Estimates from a network trained on simulations for known or invented materials

Calculations on Ce2Mn3Co2SnP10O40 (P1) with ML-r²SCAN+U yield a shear modulus of 41.0 GPa. With ML-r²SCAN+rVV10, we obtain for Pb(001) on O-ended PtCoO2(0001) (delafossite structure) (remark: this method failed a lab check) a work of separation of 2.15 J/m². Calculations on Rb2Sc2GeF12 (P-1) (temperature: 300) with ML-DFT-r2SCAN yield a mean κ_lat at 300 K with no phonon–isotope scattering (r2SCAN phonon BTE) of 0.97 W/mK. With ML-DFT-r2SCAN, we obtain for Gd3SrSn12 (Pmm2) a predicted bandgap energy of 0.00 eV. Calculations on the (110) surface of Al2NpO6 (aluminum neptunium oxide) (P42/mnm) with ML-RPBE yield a ΔE_O (RPBE) of 3.02 eV. Calculations on the (001) surface of Er(SeO3)Br (Pnma) (from the bulk band edges) with ML-DFT-r2SCAN (remark: 4f levels left out) yield an ionization energy of 7.57 eV. With ML-HSE06+SOC, we obtain for the junction between In0.4375Al0.3125Ga0.25P and Al0.75Ga0.25As0.875P0.125 (substrate: Al0.75Ga0.25As(110)) (remark: this method failed a lab check) a VBM of the first layer relative to the second layer of -0.19 eV. With ML-DFT-r2SCAN, we obtain for NaZnAsO4 (P63) an average linear thermal expansivity at T = 300 K of 10.4 ×10⁻⁶ K⁻¹. With an ML model of a learned potential, we obtain for amorphous silicon yttrium oxide (Si0.93Y0.07O1.965) a ρ_mass of 2.35 g/cc. With an ML model of a dielectric-dependent hybrid+SOC, we obtain for the junction between BaSnO3 and KTaO3 (substrate: KTaO3(001)) (remark: this method failed a lab check) a VBM of the first layer relative to the second layer of -0.29 eV. Calculations on Cmcm Nb2B3(010) on Cmc21 WP2(010) with ML-r²SCAN+rVV10 (remark: this method failed a lab check) yield a work of separation of 3.40 J/m². Calculations on Sc6Ni2O (scandium nickel oxide) (Fm-3m) with ML-DFT-PBEsol yield a predicted bandgap energy of 0.00 eV.